compound  symmetry  functional  result
Ca3Zr2In2Cu2Sn4Pd7  Cm, no. 8  ML-DFT-r2SCAN  elastic constant (C12) 74 GPa
BaV21Ag6Ge5  F-43m, no. 216  ML-DFT-r2SCAN  reflectance (dip in reflectance) 52 %